According to ML-r2SCAN with HSE06 band edges, Sb on the Sn site (Sb(Sn)) in SnCa₃O₄ [Cm] (in the growth that favours it most) (remark: further charges may be stable) has a formation energy with Fermi level in mid gap of 0.7 eV.

According to ML-r2SCAN, In₄Si [P6̄m2] has a formation energy of 0.2 eV/atom.

According to an ML model of a dielectric-dependent hybrid + spin-orbit coupling, BiAl0.5Sc0.5O3/CaHfO3 on CaZr0.5Ge0.5O3(001) (remark: this method failed a lab check) has a hole barrier from the first layer into the second of 1.1 eV.

At the ML-r2SCAN+rVV10 and HSE06 level, C₁₈H₁₃FO₂ [P2₁] shows an electronic permittivity of 3.0.

According to ML-r2SCAN+rVV10, the (010) facet of TaZrAs [Pnma] has a surface energy of 2.2 J/m2.

At the ML-HSE06, on the structure from r2SCAN+rVV10 level, Cd₂La₂S₇ [I4̄2d] shows an electronic permittivity in HSE06 of 6.5.

At the ML-r2SCAN level, amorphous SiO2/HfO2 with an oxide layer of 75% W and 25% Ba (remark: a learned potential made the glass; this method failed a lab check; the HfO2 is largely crystalline) shows a threshold shift of -0.63 V.

According to ML-r2SCAN, largely disordered LuV deposited on a-Al₂O₃ (remark: a learned potential made the glass; this method failed a lab check) has an effective work function of 3.3 eV.